A fitted model's guesses for possibly hypothetical materials.

## hexagonal HfMoC2 in P63/mmc, hexagonal
ML-r2SCAN results
incompressibility: 306 GPa

## Na5NI2 in C222
ML-r2SCAN results
incompressibility: 18.8 GPa

## cubic MnNiRhGa in F-43m, cubic
ML-PBEsol results
incompressibility: 195 GPa

## tetragonal Ti4WGe5Bi5 in P4/n, tetragonal
ML-r2SCAN results
incompressibility: 85 GPa

## orthorhombic Co5Ag6 in Immm, orthorhombic
ML-PBEsol results
incompressibility: 140 GPa

## tetragonal Sr4Pb2NCl9 in I-42m, tetragonal
ML-r²SCAN+U+rVV10 results
incompressibility: 36.4 GPa

## tetragonal Y2Zr2N3 in P42/mmc, tetragonal
ML-PBEsol results
incompressibility: 166 GPa

## triclinic Si2C2H3Cl5 in P-1, triclinic
ML-r2SCAN results
incompressibility: 8.0 GPa

## La3Zr2In in P-1
ML-r2SCAN results
incompressibility: 44.0 GPa

## trigonal Ti9PbSi2C6 in P-3m1, trigonal
ML-r2SCAN results
incompressibility: 177 GPa

## trigonal K3SnSb3 in P-3m1, trigonal
ML-r²SCAN+rVV10 results
incompressibility: 18.0 GPa

## triclinic Ca2V3Zn3O16 in P-1, triclinic
ML-r2SCAN results
incompressibility: 62 GPa

## trigonal TaNb3V8 in P3m1, trigonal
ML-r2SCAN results
incompressibility: 200 GPa

## cubic Ba15ZnO16 in Im-3m, cubic
ML-r2SCAN results
incompressibility: 77 GPa

## cubic CoRu2O4 in Fd-3m, cubic
ML-r²SCAN+U results
incompressibility: 202 GPa

## tetragonal La2MnO4 in P-421c, tetragonal
ML-r²SCAN+U results
incompressibility: 114 GPa